Machine-learning estimates, not calculations

Q: What does estimated r2SCAN+rVV10 give for Tm (0001) [P6_3/mmc]/Ti5Si3 (10-11) [P6_3/mcm]?
A: The work of separation is 3.1 J/m².

Task: estimate the estimated r2SCAN+rVV10 result for CuBSe2 (110) [I-42d]/LiBr (100) [Fm-3m].
Answer: work of separation 0.2 J/m²

Q: What does estimated r2SCAN+rVV10 give for Ir(001) on LiTaO3(11−20) (lithium niobate structure) (remark: this method failed a lab check: a work of adhesion's change between two substrates)?
A: The work of separation is 1.7 J/m².

Task: estimate the estimated r2SCAN+rVV10 result for TaB (010) [Cmcm]/Ba2ZnBi2 (010) [Ibam] (remark: this method failed a lab check: work of separation).
Answer: work of separation 1.7 J/m²

Task: estimate the estimated r2SCAN+rVV10 result for YH2 (111) [Fm-3m]/Ru4Si3 (001) [Pnma].
Answer: work of separation 2.5 J/m²

Task: estimate the estimated r2SCAN+rVV10 result for Pm-3m NbIr3(110) on R-3 CaSnO3(10-14) (remark: this method failed a lab check: work of separation).
Answer: work of separation 2.4 J/m²

Q: What does estimated r2SCAN+rVV10 give for Cr5B3 (001) [I4/mcm]/WO3 (001) [P4/nmm] (remark: this method failed a lab check: work of separation)?
A: The work of separation is 3.3 J/m².

Q: What does estimated r2SCAN+rVV10 give for SiO2 (10-10) [P3_221]/Ta2O5 (100) [C2/c]?
A: The work of separation is 3.4 J/m².

Task: estimate the estimated r2SCAN+rVV10 result for I4/m Zr5Te4(100) on Pm-3m NbIr3(110).
Answer: work of separation 3.2 J/m²

Task: estimate the estimated r2SCAN+rVV10 result for Na(110) on MgB-ended MgB2(10−14) (aluminium diboride structure) (remark: this method has passed no lab check, and failed one on pairs that react).
Answer: work of separation 1.1 J/m²

Task: estimate the estimated r2SCAN+rVV10 result for Mo2C (101) [Pbcn]/Pr2O2Te (101) [I4/mmm] (remark: this method failed a lab check: work of separation).
Answer: work of separation 1.8 J/m²

Task: estimate the estimated r2SCAN+rVV10 result for Pm-3n V3Si(110) on Fm-3m Ac(110).
Answer: work of separation 2.7 J/m²